Machine-learning estimates for known or invented materials

ML-r2SCAN with HSE06 band edges predicts that a missing F atom in Ca2NF (I4_1/amd) (remark: further charges may be stable) has a donor level (0/1+) above Ev of 1.3 eV.
ML-r2SCAN+rVV10 predicts that Ba2ZnAs2 (Ibam) has a κL (avg., isotopically pure, 300 K, r2SCAN-BTE) of 1.7 W/(m K).
ML-r²SCAN predicts that amorphous As39Sb9In20S32 (remark: a learned potential made the glass) has an ε(0) of 21.
ML-GGA-PBEsol gives a (0001)-oriented Ti6ZnC surface (R-3) a surface energy γ of 2.1 J/m².
ML-r²SCAN gives Zn4GaInAs2Se4 (Pmm2) an incompressibility of 63 GPa.
ML-r²SCAN gives crystalline Zr3Hf/amorphous ZrO2, interfacial oxygen 4.5 nm⁻² (remark: a learned potential made the glass; this method failed a lab check) an effective work function of 3.5 eV.
ML-r²SCAN predicts that a (10-14)-oriented La2RhAs2 surface (P6_3/mmc) has an electron work function of 3.4 eV.
ML-r2SCAN with HSE06 band edges predicts that a substitutional Ga impurity at the C site in C15H11NO4 (P-1) (in the growth that favours it most) (remark: further charges may be stable) has a defect formation energy with EF halfway between the VBM and CBM of 3.6 eV.
ML-HSE06 with spin-orbit coupling predicts that K2TlY2ScS6 (C2/m) has a predicted electronic band gap of 2.4 eV.
ML-r2SCAN+rVV10 predicts that amorphous Al41La30Hf29 oxynitride with 49% N (remark: a learned potential made the glass) has an energy of formation of -2.5 eV atom⁻¹.
ML-HSE06 with spin–orbit coupling predicts that GaP0.8125Sb0.1875/In0.125Ga0.875As on In0.125Ga0.875As(001) (remark: this method failed a lab check) has a ΔEc (second layer relative to the first layer) of -0.3 eV.
ML-r²SCAN predicts that Bi4Ti3O12 (P-1) has an incompressibility of 94 GPa.